# ML estimates for real and hypothetical materials (not simulated directly)

## Ta(110) bonded to SrMoO4(001)
ML-r²SCAN+rVV10 with HSE06 band edges results
n-type barrier height: 0.71 eV

## β-Ga2O3(100)/ScB12 interface
ML-r2SCAN meta-GGA results
interfacial energy γ: -0.79 J/m²

## Mg2Ge(110) (Fm-3m)/Li2O(111) (Fm-3m) junction
ML-r²SCAN+rVV10 with HSE06 band edges results
band offset VBM(Mg2Ge) − VBM(Li2O): 2.64 eV

## Sr3Pd3As (Cmcm)
ML-r2SCAN meta-GGA results
predicted E_gap: 0.00 eV

## (311) Zr surface (Fd-3m)
ML-r²SCAN+rVV10 results
E_surf: 1.98 J/m²

## CaS(100) (Fm-3m)/CsCuO(110) (Cmcm) junction
ML-r²SCAN+rVV10 with HSE06 band edges results
band offset VBM(CaS) − VBM(CsCuO): -1.66 eV

## β-Al1.5In0.5O3/β-Al1.25In0.25Ga0.5O3 on β-Al0.75Ga1.25O3(010)
an ML model of a dielectric-dependent hybrid + spin-orbit coupling results
remark: this method failed a lab check
band offset CBM(β-Al1.25In0.25Ga0.5O3) − CBM(β-Al1.5In0.5O3): -0.03 eV

## La0.5Bi0.5Al0.75Sc0.25O3/LaAlO3 on SrTiO3(001)
an ML model of a dielectric-dependent hybrid + spin-orbit coupling results
remark: this method failed a lab check
band offset CBM(LaAlO3) − CBM(La0.5Bi0.5Al0.75Sc0.25O3): 0.98 eV

## TiO2(112) (I41/amd)/HfSe3(001) (P21/m) junction
ML-r²SCAN+rVV10 with HSE06 band edges results
band offset VBM(TiO2) − VBM(HfSe3): -2.73 eV

## 1L MoS2–a-GaTaO4 interface
ML-r²SCAN with hybrid band edges results
remark: a learned potential made the glass; this method failed a lab check
electron tunneling barrier: 1.38 eV

## Ba2SrLi3N3 (P21/m)
ML-r2SCAN meta-GGA results
bulk modulus K: 48.4 GPa

## Pt3Hf on top of a-Al2O3
ML-r2SCAN meta-GGA results
remark: a learned potential made the glass
unrelaxed W_sep: 1.68 J/m²